To the reader: each result here is what a machine-learned model estimates the named functional would give, not a calculation or measurement. Some random noise has been added.

The work of separation (relaxed, with the impurity staying on whichever surface gives the lower energy) for CuAu(101) on WO3(001) (monoclinic tungsten trioxide structure) with C at 12.9 atoms per nm² trapped beneath the film (remark: this method failed a lab check: a work of adhesion's change between two substrates), according to estimated r2SCAN+rVV10, is 0.49 J/m2.
Applied to the Au(111)/BaO-ended cubic perovskite-type BaZrO3(001) interface with F at an areal density of 4.5 nm^-2 (remark: not checked against measurements), estimated r2SCAN gives the relaxed work of separation as 0.1 J/m2.
Here the work of separation (relaxed, with the impurity staying on whichever surface gives the lower energy) for Sr(111) on N-ended ε-Fe2N-type Ta2N(-12-11) with Zr at 3.9 atoms per nm² trapped beneath the film (remark: not checked against measurements) is given by estimated r2SCAN as 1.5 J/m2.
Estimated r2SCAN puts the interfacial work of separation (both surfaces relaxed, impurity retained by the one that binds it more strongly) for the Be(0001)/Ti-ended TiB2(0001) (aluminium diboride structure) stack with C at a coverage of 0.29 ML between the layers (remark: not checked against measurements) at 4.5 J/m2.
The separation energy per unit area (after relaxation, impurity kept on the side that minimizes the energy) that estimated r2SCAN assigns to Nb(110) on TiN(110) (rock salt structure) with N at a dose of 9.1e14 cm^-2 trapped beneath the film (remark: not checked against measurements) is 1.6 J/m².
System: the Bi(0001)/baddeleyite-type ZrO2(-111) stack with 3.0 atoms of C per square nanometre between the layers (remark: not checked against measurements); functional: estimated r2SCAN; interfacial work of separation: about 0.2 J/m².
For a system consisting of CuAu(101) bonded to HfO2(101) (tetragonal zirconia structure) with F at a coverage of 0.57 ML in between (remark: this method failed a lab check: a work of adhesion's change between two substrates), the estimated r2SCAN+rVV10 relaxed work of separation is 1.5 J/m2.
System: Ta(110) on Pd2Si(10-11) (Fe2P structure) with Cl at a coverage of 1 ML where the two meet (remark: this method has passed no lab check, and failed one on pairs that react); functional: estimated r2SCAN+rVV10; relaxed work of separation (cost per unit area of detaching the film, with the impurity on the more favourable face): 0.7 J/m2.
For the NiAl(110)/baddeleyite-type HfO2(111) boundary decorated with 9.6 atoms/nm² of O (remark: not checked against measurements), the estimated r2SCAN relaxed work of adhesion is 1.49 J/m2.
For Pb(111) on rock salt-type MgO(110) with 13.4 atoms/nm² of F between them (remark: not checked against measurements), we find the estimated r2SCAN relaxed work of adhesion to be 2.2 J/m2.
Method: estimated r2SCAN+rVV10; property: relaxed interfacial work of separation; structure: the interface between Ni(001) and X2 oxyorthosilicate-type Y2SiO5(001) containing P at a coverage of 0.38 ML (remark: this method failed a lab check: a work of adhesion's change between two substrates); value: 1.03 J/m2.
Estimated r2SCAN+rVV10 | the Nb(110)/Zr-ended orthorhombic perovskite-type CaZrO3(010) interface with 0.44 ML of P (remark: this method failed a lab check: a work of adhesion's change between two substrates) | relaxed adhesion energy (work per area to split the interface, minimized over which surface keeps the impurity) | 0.9 J/m²
Entry for an overlayer of Cu(111) on anti-CdI2-type Ta2C(01-12) with C at 8.8 atoms per nm² at the buried interface (remark: this method has passed no lab check, and failed one on pairs that react): estimated r2SCAN+rVV10 work of separation (relaxed separated slabs minus the joined interface, per unit area, with the impurity on its preferred side) = about 2.30 J/m2.
